ML-r2SCAN+rVV10 predicts that N22H4F8O2 [P-1] has a formation energy per atom of -0.21 eV per atom.
ML-r2SCAN gives monoclinic RhIr₂S₄ [C2/m] a bulk modulus of 156 GPa.
ML-r2SCAN gives tetragonal Ag₂ZnSiSe₄ [I-4] (remark: without LO-TO splitting) a highest Γ-point phonon frequency of 395 cm^-1.
ML-r2SCAN+rVV10 predicts that amorphous Si60La35Mg5 oxide (remark: a learned potential made the glass) has an E-modulus of 75 GPa.
ML-r2SCAN+rVV10 gives 2L-Na₂Ru(OH)₆ (remark: this method failed a lab check) a W_sep of 0.565 J m-2.
ML-r2SCAN predicts that ZrPbO4 [Cmmm] has an optical permittivity ε_opt of 5.27.
ML-r2SCAN+rVV10 with HSE06 band edges predicts that a film of tetragonal CuAlSe₂(110) on tetragonal PrSF(001) (remark: 4f levels left out) has an Ev(CuAlSe₂) - Ev(PrSF) of 1.49 eV.
ML-HSE06 predicts that Ag2BiCl5 [C2/c] has a predicted band gap of 3.19 eV.
ML-r2SCAN gives Pt₃Pd on a-ZrO₂, with 2 interfacial O atoms per nm² (remark: a learned potential made the glass) an unrelaxed work of adhesion of 1.99 J m-2.
ML-r2SCAN+U gives monoclinic Na₃Fe₅(VO₄)₆ [C2/c] a mh of 7.7 m₀.
ML-r2SCAN gives tetragonal YPd₄Sr₆ [I-42m] a plasma frequency of 2.00 eV.
ML-r2SCAN+rVV10 gives tetragonal ThOTe(001) with a cubic YPd₃(100) overlayer (remark: this method failed a lab check) an ideal work of separation of 1.54 J m-2.